# Surrogate-model predictions for real and hypothetical materials (not calculations)

[ML-r²SCAN] Y2C3N6 in R-3c: high-frequency dielectric constant ε∞ = 3.47
[ML-r2SCANh] ZnCa2Li4Si2N6 in P-1: high-frequency dielectric constant ε∞ = 4.36
[ML-r2SCAN and HSE06] Ga6Nd12Ca4B4O37 in Cc: high-frequency dielectric constant ε∞ = 3.82
[ML-r2SCAN and r2SCAN+rVV10] TaAg3Se4 in P-43m: high-frequency dielectric constant ε∞ = 5.13
[ML-r²SCAN] MoPd2O6 in P42/mnm: high-frequency dielectric constant ε∞ = 20.1
[ML-HSE] SrGe13PbO22 in I23: high-frequency dielectric constant ε∞ = 3.81
[ML-r²SCAN] Al2BaTeO6 in P4mm: high-frequency dielectric constant ε∞ = 3.71
[ML-r²SCAN] InPSeS3 in P1: high-frequency dielectric constant ε∞ = 5.54
[ML-r²SCAN] Bi6TiO16P2 in C2: ion-clamped dielectric constant (r²SCAN) = 4.86
[ML-r2SCAN+U] VRbO3 in C2/c: high-frequency dielectric constant ε∞ = 2.85
[ML-r²SCAN] Ca2FeH6 in Fm-3m: high-frequency dielectric constant ε∞ = 4.25
[ML-r²SCAN] YPoO3F in Pnna: high-frequency dielectric constant ε∞ = 3.98
[ML-r²SCAN] InLaBa4Si2Te10 in P21: ion-clamped dielectric constant (r²SCAN) = 7.41
[ML-HSE] Cd21Mg7Sr10As2S35 in P-1: high-frequency dielectric constant ε∞ = 5.23
[ML-HSE] BiLuO4 in P2/c: high-frequency dielectric constant ε∞ = 5.18
[ML-HSE] ZrOTe in P4/nmm: high-frequency dielectric constant ε∞ = 9.4
[ML-r²SCAN] NaCuAu2SeS in P212121: ion-clamped dielectric constant (r²SCAN) = 7.61
[ML-HSE] Ga2ZnSe4 in P-42m: high-frequency dielectric constant ε∞ = 6.52
[ML-r²SCAN] PtMgBi2O6 in R3: high-frequency dielectric constant ε∞ = 6.56
[ML-r2SCAN and r2SCAN+rVV10] HgGeSe2S4 in P1: high-frequency dielectric constant ε∞ = 6.65
[ML-r²SCAN] MnTiO4 in P21/c: high-frequency dielectric constant ε∞ = 8.7
[ML-HSE] Cs4RbNa2Al3ZnF18 in P-3m1: high-frequency dielectric constant ε∞ = 2.04
[ML-r2SCAN+U and HSE06] CuIn4Ba2F19 in Pna21: high-frequency dielectric constant ε∞ = 2.43
[ML-r²SCAN] Na2SiN2 in C2/m: ion-clamped dielectric constant (r²SCAN) = 3.56
[ML-r2SCANh] Na2ZnSiTe2O2 in C2: high-frequency dielectric constant ε∞ = 4.37
[ML-HSE] Sr3InCrO6 in R-3c: high-frequency dielectric constant ε∞ = 3.86
[ML-HSE] ZnSr2TeO6 in P21/m: high-frequency dielectric constant ε∞ = 3.73
[ML-PBEsol+U] Zn7AlTi7NaO23 in P321: high-frequency dielectric constant ε∞ = 5.31
[ML-r2SCAN+U and HSE06] HMnO2 in P-1: high-frequency dielectric constant ε∞ = 4.23
[ML-r2SCAN+U and HSE06] RbK2Co2F7 in I4/mmm: high-frequency dielectric constant ε∞ = 2.17
[ML-r2SCAN and r2SCAN+rVV10] ordered AgAlTe0.5Se1.5 in C2: high-frequency dielectric constant ε∞ = 6.48
[ML-HSE] GaTlF4 in C2/c: high-frequency dielectric constant ε∞ = 2.75